Calculated results with some random noise added

approximate HSE06 gives a complex of a Ge_Ga substitution and Li on the Ga site in alpha-GaN a binding energy (positive if they attract) (Ge_Ga(+1) + Li_Ga(0) → Ge_Ga–Li_Ga(+1)) of -0.37 eV.

approximate HSE06 gives C on O's site next to Zr on Hf's site in polar orthorhombic HfO2 (space group Pca21) a complex binding energy, C_O(+1) + Zr_Hf(0) → C_O–Zr_Hf(+1) of -0.46 eV.

approximate HSE06 gives Mg on Si's site next to P on C's site in 4H-SiC (space group P63mc) a binding energy (positive if they attract) (Mg_Si(-1) + P_C(+1) → Mg_Si–P_C(0)) of 0.73 eV.

approximate HSE06 predicts that Cd at a Ga site next to substitutional Mg on the Ga sublattice in cubic GaP has a charge-conserving binding energy for Cd_Ga(-1) + Mg_Ga(-1) + h⁺ → Cd_Ga–Mg_Ga(-1) of 0 eV.